Machine-learning estimates, not calculations

a cubic LaNi2(100)/body-centered tetragonal In(101) stack was studied in ML-estimated r²SCAN+rVV10, where its work of separation per unit area equals 2.36 J/m². Within ML-estimated r²SCAN+rVV10, a hexagonal Zr5Al3C(10-10)/tetragonal PbTiO3(100) stack (remark: this method failed a lab check: work of separation) is found to have a work of separation per unit area of 2.07 J/m². CuAl2-type Ni2B(112) with a Mg(0001) overlayer was studied in ML-estimated r²SCAN+rVV10 (remark: this method has passed no lab check, and failed one on pairs that react), where its interface separation energy equals 2.99 J/m². Within ML-estimated r²SCAN+rVV10, a tetragonal TiAl(110)/perovskite CaSnO3(100) stack (remark: this method failed a lab check: work of separation) is found to have a work of separation per unit area of 3.07 J/m². TiSi-terminated Mn5Si3-type Ti5Si3(10−11) with an Y(0001) overlayer was studied in ML-estimated r²SCAN+rVV10 (remark: this method has passed no lab check, and failed one on pairs that react), where its interface separation energy equals 2.89 J/m². a tetragonal Nb3B2(110)/cubic LaCd(110) stack was studied in ML-estimated r²SCAN+rVV10, where its work of separation per unit area equals 3.01 J/m². Within ML-estimated r²SCAN+rVV10, a monoclinic NbTe2(20-1)/hexagonal Mg(10-11) stack is found to have a work of separation per unit area of 0.98 J/m². Within ML-estimated r²SCAN+rVV10, an orthorhombic InOF(100)/trigonal BeF2(10-11) stack is found to have a work of separation per unit area of 1.24 J/m². a zinc-blende ZnTe(110)/antiperovskite Na3OCl(110) stack was studied in ML-estimated r²SCAN+rVV10, where its work of separation per unit area equals 0.99 J/m². Within ML-estimated r²SCAN+rVV10, a cubic SrPd2(111)/bcc Ta(111) stack is found to have a work of separation per unit area of 2.58 J/m². Within ML-estimated r²SCAN+rVV10, an orthorhombic AuSn4(010)/C15 ScNi2(100) stack is found to have a work of separation per unit area of 2.7 J/m². Within ML-estimated r²SCAN+rVV10, P4/nmm LaOCl(001) on P4/nmm PrOI(001) is found to have a work of separation per unit area of 0.38 J/m².